Crystal	Functional	Interface energy [J/m²]
V2AlC on α-Ga2O3(0001)	ML-DFT-r2SCAN	-2.33
Sc on c-BN(110)	ML-DFT-r2SCAN	0.25
ScIn3 in contact with BeTe(001)	ML-DFT-r2SCAN	0.05
YPt3 in contact with AlGaAs2(001)	ML-DFT-r2SCAN	0.22
CuAl2 in contact with InAlAs2(001)	ML-DFT-r2SCAN	0.83
VSn2 in contact with c-BN(110)	ML-DFT-r2SCAN	3.45
NiSb2 on InAlAs2(001)	ML-DFT-r2SCAN	0.85
NbRh3 in contact with Ge(110)	ML-DFT-r2SCAN	0.30
YIn3 in contact with β-Ga2O3(-201)	ML-DFT-r2SCAN	-2.52
RhSn in contact with InGaP2(110)	ML-DFT-r2SCAN	0.69
CuAl in contact with InAs(001)	ML-DFT-r2SCAN	0.96
IrSi in contact with GaAs(110)	ML-DFT-r2SCAN	1.35